# Neural-network predictions for real and hypothetical materials (not calculations)

compound & method & remark & estimated optical band gap (Tauc) [eV] \\
\hline
glassy Hf$_{0.51}$Zr$_{0.27}$Bi$_{0.22}$O$_{1.89}$ & ML-r2SCAN with HSE06's shift & a learned potential made the glass; this method failed a lab check & 4.14 \\
glassy Ca$_{0.38}$Te$_{0.37}$S$_{0.25}$ & ML-r2SCAN with HSE06's shift & a learned potential made the glass; this method failed a lab check & 1.81 \\
glassy zirconium aluminum oxynitride (Al/(Zr+Al) = 0.05, N/(N+O) = 0.19) & ML-r2SCAN with HSE06's shift & a learned potential made the glass; this method failed a lab check & 3.67 \\
glassy Si$_{0.79}$Y$_{0.12}$B$_{0.09}$O$_{1.9}$ & ML-r2SCAN with HSE06's shift & a learned potential made the glass; this method failed a lab check & 6.83 \\
glassy Ge$_{0.42}$Sb$_{0.17}$Te$_{0.3}$S$_{0.11}$ & ML-r2SCAN with HSE06's shift & a learned potential made the glass; this method failed a lab check & 0.39 \\
glassy In$_{0.28}$Sb$_{0.03}$Te$_{0.69}$ & ML-r2SCAN with HSE06's shift & a learned potential made the glass; this method failed a lab check & 0.81 \\
glassy Ga$_{0.08}$Te$_{0.52}$Se$_{0.4}$ & ML-r2SCAN with HSE06's shift & a learned potential made the glass; this method failed a lab check & 0.69 \\
glassy Ge$_{0.29}$Te$_{0.07}$Se$_{0.64}$ & ML-r2SCAN with HSE06's shift & a learned potential made the glass; this method failed a lab check & 1.52 \\
glassy Si$_{0.64}$Al$_{0.19}$B$_{0.17}$O$_{1.82}$ & ML-r2SCAN with HSE06's shift & a learned potential made the glass; this method failed a lab check & 7.22 \\
amorphous Al79La21 oxynitride with 56% N & ML-r2SCAN with HSE06's shift & a learned potential made the glass; this method failed a lab check & 4.00 \\
glassy Ag$_{0.29}$Se$_{0.31}$S$_{0.4}$ & ML-r2SCAN with HSE06's shift & a learned potential made the glass; this method failed a lab check & 0.81 \\
glassy Sb$_{0.31}$Te$_{0.42}$Se$_{0.27}$ & ML-r2SCAN with HSE06's shift & a learned potential made the glass; this method failed a lab check & 0.76 \\
glassy aluminum lanthanum oxynitride (La/(Al+La) = 0.19, N/(N+O) = 0.47) & ML-r2SCAN with HSE06's shift & a learned potential made the glass; this method failed a lab check & 4.22 \\
glassy Ag$_{0.11}$Ge$_{0.42}$Si$_{0.06}$S$_{0.41}$ & ML-r2SCAN with HSE06's shift & a learned potential made the glass; this method failed a lab check & 0.67 \\
glassy Ge$_{0.33}$Si$_{0.24}$Sr$_{0.22}$P$_{0.21}$O$_{1.885}$ & ML-r2SCAN with HSE06's shift & a learned potential made the glass; this method failed a lab check & 5.50 \\
glassy Mg$_{0.74}$Zr$_{0.26}$O$_{1.26}$ & ML-r2SCAN with HSE06's shift & a learned potential made the glass; this method failed a lab check & 5.15 \\